Surrogate-model predictions

| compound | method | remark | work of separation [J/m²] |
|---|---|---|---|
| Ni₃Sn₄ (001)/IrO₂ (110) junction | ML-predicted r2SCAN+rVV10 | - | 2.31 |
| TbAs (100)/TbHg (100) junction | ML-predicted r2SCAN+rVV10 | - | 1.97 |
| Au (110)/TiGa₃ (001) junction | ML-predicted r2SCAN+rVV10 | - | 2.67 |
| Pmmn TaNi3(001) on Pmn21 Ag3AsS4(010) | ML-predicted r2SCAN+rVV10 | this method failed a lab check: work of separation | 2.24 |
| TaRu (101)/ThGe (100) junction | ML-predicted r2SCAN+rVV10 | - | 3.13 |
| LaRh₂ (100)/Ti₂AlN (0001) junction | ML-predicted r2SCAN+rVV10 | - | 4.05 |
| MoSi₂ (001)/RbHoSe₂ (101̄4) junction | ML-predicted r2SCAN+rVV10 | this method failed a lab check: work of separation | 0.86 |
| Fm-3m Co2MnSn(111) on P63/mmc Ti2AlC(0001) | ML-predicted r2SCAN+rVV10 | - | 4.99 |